Approximate values: calculated results with some random noise added.

The E<sub>c</sub> − E<sub>F</sub> at the interface that approximate r²SCAN with HSE06 band edges assigns to La<sub>2</sub>Ni<sub>3</sub> on top of BP(110) (remark: this method failed its lab check) is about 1.4 eV.
The short answer is that the approximate r²SCAN with HSE06 band edges E<sub>c</sub> − E<sub>F</sub> at the interface for LaGe on InGaAs2(001) (remark: this method failed its lab check) is -0.05 eV.
Property: E<sub>c</sub> − E<sub>F</sub> at the interface; system: a Ta(110)/cubic ZnS(110) Schottky contact (remark: this method failed a lab check: a barrier's change between two metals on one substrate); approximate r²SCAN+rVV10 with HSE06 band edges value: about 0.6 eV.
Note that the approximate r²SCAN with HSE06 band edges E<sub>c</sub> − E<sub>F</sub> at the interface for Sc<sub>3</sub>In on top of Si(001) (remark: this method failed its lab check) is about 0.5 eV.
For Tl(0001)/Li-terminated γ-LiAlO2-structured LiAlO<sub>2</sub>(101), we find the approximate r²SCAN+rVV10 with HSE06 band edges E<sub>c</sub> − E<sub>F</sub> at the interface to be about 2.91 eV.
Turning to ZrNi on Si(110) (remark: this method failed its lab check), the approximate r²SCAN with HSE06 band edges E<sub>c</sub> − E<sub>F</sub> at the interface amounts to about 0.4 eV.
Here the E<sub>c</sub> − E<sub>F</sub> at the interface for a Mo(100) contact to single-layer Bi<sub>2</sub>Se<sub>3</sub> (remark: the sheet didn't stay whole; this method failed a lab check: a barrier's change between two contacts, against spectra) is given by approximate r²SCAN+rVV10 with HSE06 band edges as about -0.7 eV.
If approximate r²SCAN+rVV10 with HSE06 band edges is used for a HfSiS contact to single-layer WSe<sub>2</sub> (remark: this method failed a lab check: a barrier's change between two contacts, against spectra), the resulting E<sub>c</sub> − E<sub>F</sub> at the interface is about 1.35 eV.
The predicted E<sub>c</sub> − E<sub>F</sub> at the interface for Re(0001)/X2 oxyorthosilicate-structured Y<sub>2</sub>SiO<sub>5</sub>(001), using approximate r²SCAN+rVV10 with HSE06 band edges, is about 2.77 eV.
What does approximate r²SCAN with HSE06 band edges give for the E<sub>c</sub> − E<sub>F</sub> at the interface of Be on top of O-terminated diamond(111) (remark: this method failed its lab check)? about 0.3 eV.
Q: What is the approximate r²SCAN with hybrid band edges band offset CBM(Zn<sub>0.9</sub>Si<sub>0.1</sub>O<sub>1.1</sub>) − CBM(GaN) for GaN covered by Zn<sub>0.9</sub>Si<sub>0.1</sub>O<sub>1.1</sub> (remark: a learned potential made the glass; this method failed a lab check: barrier for electrons)? A: about -0.3 eV.
If approximate r²SCAN+rVV10 with HSE06 band edges is used for Pd(111)/scheelite-structured CaWO<sub>4</sub>(112), the resulting E<sub>c</sub> − E<sub>F</sub> at the interface is 2.17 eV.
For GaAs covered by Al<sub>0.8</sub>Tm<sub>0.2</sub>O<sub>1.5</sub> (remark: a learned potential made the glass; this method failed its lab check; 4f levels left out), the band offset CBM(Al<sub>0.8</sub>Tm<sub>0.2</sub>O<sub>1.5</sub>) − CBM(GaAs) at the approximate r²SCAN with hybrid band edges level of theory is about 1.95 eV.
The table lists the approximate r²SCAN+rVV10 with HSE06 band edges E<sub>c</sub> − E<sub>F</sub> at the interface for Cu(001) on BaO-ended BaTiO3(001) (cubic perovskite structure) as about 2.06 eV.
